Machine-learning estimates, not calculations

Task: estimate the ML-predicted HSE06 result for I substituting for F paired with interstitial Ni in cubic CaF2 (remark: shallow levels aren't counted).
Answer: -1/-2 level relative to the VBM 9.26 eV

Q: What does estimated HSE06 give for Mn on Mo's site next to Sn on Mo's site in bulk 2H-MoS2 (remark: shallow levels aren't counted)?
A: The 0/-1 thermodynamic level below the CBM is 1.17 eV.

Q: What does ML-HSE06 give for the Mg_W-Sc_W complex in 2H-WSe2 (remark: shallow levels aren't counted)?
A: The transition level for -1/-2 relative to the VBM is 0.76 eV.

Task: estimate the surrogate r2SCAN result for vacancy-mediated Se diffusion in Cu (space group Fm-3m) (fcc, on Cu's site, paired with a vacancy of Cu).
Answer: long-range migration barrier 0.79 eV

Q: What does ML-predicted HSE06 give for Fe_Zr + V_Zr complex carrying total charge -5 in ZrO2 (monoclinic)?
A: The energy barrier for diffusion (excluding formation) is 2.5 eV.

Task: estimate the ML-predicted HSE06 result for the first-neighbour pair formed by Ca on the Zn sublattice and an extra F atom between lattice sites in zinc-blende ZnTe.
Answer: binding energy of the pair in charge state 0 0.34 eV

Task: estimate the ML-predicted HSE06 result for a vacant Si site paired with a single O atom replacing Si at nearest-neighbour distance in SiGe, ordered as zinc blende (the real alloy is random) (remark: shallow levels aren't counted).
Answer: E(+1/0) − E_VBM 0.21 eV

Q: What does ML-HSE06 give for S on Ge's site next to interstitial Cl in diamond-cubic Ge (space group Fd-3m)?
A: The binding energy of the complex formed via S_Ge(0) + Cl_i(+1) → S_Ge–Cl_i(+1) is 1.67 eV.